{"compound": "cubic NbC (100) on a M-LiTa₃O₈ (110) substrate", "method": "ML-r2SCAN+rVV10", "remark": "this method failed a lab check", "separation work [J/m2]": 1.05}
{"compound": "MgSiN2", "space_group": "I-42d", "method": "ML-r2SCAN, quasi-harmonic to first order", "r2SCAN-calculated average linear thermal expansivity at T = 300 K [×10⁻⁶ K⁻¹]": 3.6}
{"compound": "Pna21 ZnSiN2(010) on P63/mmc MoSe2(0001)", "method": "ML-r2SCAN+rVV10", "remark": "this method failed a lab check", "separation work [J/m2]": 0.40}
{"compound": "InGaAs (In fraction 0.4375)/Zn₀.₈₁₂₅Cd₀.₁₈₇₅S₀.₀₆₂₅Se₀.₉₃₇₅ interface on ZnSe(001)", "method": "ML-HSE06 with spin–orbit coupling", "remark": "this method failed a lab check", "VBO (In₀.₄₃₇₅Ga₀.₅₆₂₅As relative to Zn₀.₈₁₂₅Cd₀.₁₈₇₅S₀.₀₆₂₅Se₀.₉₃₇₅) [eV]": 1.02}
{"compound": "CuIn₂Se₂S₂", "space_group": "P3m1", "system": "(11-20) slab", "method": "ML-r2SCAN", "E_surf [J/m2]": 0.38}
{"compound": "amorphous 52SiO₂-34CaO-14ZnO (mol%)", "method": "ML-r2SCAN with HSE06's shift", "remark": "a learned potential made the glass; this method failed a lab check", "estimated E_Tauc [eV]": 5.39}
{"compound": "TaSi₃/amorphous Al₂O₃ interface, interfacial oxygen 4.5 nm⁻²", "method": "ML-r2SCAN", "remark": "a learned potential made the glass; this method failed a lab check", "gate electrode EWF [eV]": 4.25}
{"compound": "Ta₂CSe₂", "space_group": "P-3m1", "system": "(10-11) slab", "method": "ML-r2SCAN+rVV10", "E_surf [J/m2]": 0.92}
{"compound": "1L-α-In₂Se₃ (tetrahedral In down) on an Al (110) electrode", "method": "ML-r2SCAN+rVV10", "unrelaxed work of adhesion [J/m2]": 0.71}
{"compound": "CrSeI", "space_group": "Pmmn", "method": "ML-r2SCAN+rVV10", "effective mass of a hole (m*h) [m_e]": 0.61}
{"compound": "RbScGeS₃", "space_group": "P2₁/m", "method": "ML-HSE06", "estimated Eg [eV]": 1.70}
{"compound": "Ti2AlN on O-terminated diamond(111)", "method": "ML-r2SCAN with HSE06 band edges", "remark": "this method failed a lab check", "electron injection barrier [eV]": 3.28}
{"compound": "Mn₅SnO₈", "space_group": "P1", "method": "ML-r2SCAN+U", "estimated Eg [eV]": 0.45}
{"compound": "NiIn2O5", "space_group": "Pnma", "system": "(011) surface, from the bulk band edges", "method": "ML-r2SCAN+U", "ionization energy [eV]": 6.71}
{"compound": "MnNiWO6", "space_group": "P-31c", "method": "ML-r2SCAN+U", "bulk modulus [GPa]": 175}
{"compound": "Cu2MoS4", "space_group": "P-42m", "system": "Cl on S's site, in the growth that favours it most", "method": "ML-r2SCAN+rVV10 with HSE06 band edges", "remark": "further charges may be stable", "formation energy for EF in the middle of the band gap [eV]": 1.03}
{"compound": "Sr₅As₈", "space_group": "C2/m", "system": "T = 300 K", "method": "ML-r2SCAN", "lattice thermal conductivity κ_pure of isotopically pure material [W/(m·K)]": 1.96}
{"compound": "Mg₂₈Al₃Zn₃Ga₆", "space_group": "R-3c", "system": "(10-11) slab", "method": "ML-r2SCAN", "E_surf [J/m2]": 0.75}
{"compound": "LiCaAs", "space_group": "P4/nmm", "system": "antisite Li on the Ca sublattice (Li_Ca), growth conditions giving the lowest defect formation energy", "method": "ML-r2SCAN+rVV10 with HSE06 band edges", "remark": "further charges may be stable", "formation energy for EF in the middle of the band gap [eV]": 0.26}
{"compound": "Tm2S3", "space_group": "P61", "method": "ML-r2SCAN", "conduction-band effective mass [m_e]": 0.76}
{"compound": "C₁₀H₃F₆NO", "space_group": "P2₁", "method": "ML-HSE06", "estimated Eg [eV]": 3.98}
{"compound": "Hf2ZrNb2Sn4O13", "space_group": "Pc", "method": "ML-DD-r2SCANH with spin-orbit coupling", "estimated Eg [eV]": 1.60}
{"compound": "Ti₁₁Fe₈Si₁₄Ge₃B₃", "space_group": "I4/mmm", "method": "ML-r2SCAN", "E_form [eV atom⁻¹]": -0.60}
{"compound": "Tl(0001) on ZrSiO4(101) (zircon structure)", "method": "ML-r2SCAN+rVV10 with HSE06 band edges", "electron injection barrier [eV]": 2.65}
{"compound": "Fe₂WO₆", "space_group": "P4₂/mnm", "system": "Fe–W exchange defect, charge: 0", "method": "ML-r2SCAN", "energy cost of swapping two nearby atoms [eV]": 1.21}
{"compound": "a-Al₀.₈₂Ba₀.₀₉Si₀.₀₉O₀.₆₄₄N₀.₅₇₁", "method": "ML-r2SCAN+rVV10", "remark": "a learned potential made the glass", "elastic modulus [GPa]": 161}
{"compound": "amorphous 80SiO₂-20WO₃ (mol%)", "method": "ML-r2SCAN+rVV10", "remark": "a learned potential made the glass", "ΔEf [eV atom⁻¹]": -2.75}
{"compound": "LaLuAl₄", "space_group": "F-43m", "system": "(100) slab", "method": "ML-RPBE", "DFT-RPBE adsorption energy E_ads of O [eV]": -2.30}
{"compound": "crystalline Mo₃Ta/amorphous HfO₂ interface, interfacial oxygen 7 nm⁻²", "method": "ML-r2SCAN", "remark": "a learned potential made the glass", "unrelaxed W_sep [J/m2]": 2.84}
{"compound": "amorphous 61.1ZrO₂-28.5Ga₂O₃-10.4Sc₂O₃ (mol%)", "method": "ML-r2SCAN", "remark": "a learned potential made the glass", "zero-frequency dielectric constant": 18.0}
{"compound": "Dy6AgAs3O21", "space_group": "P-1", "method": "ML-r2SCAN", "conduction-band effective mass [m_e]": 7.3}
{"compound": "C₅H₁₈B₉N", "space_group": "P-1", "method": "ML-r2SCAN+rVV10", "effective mass of a hole (m*h) [m_e]": 12.9}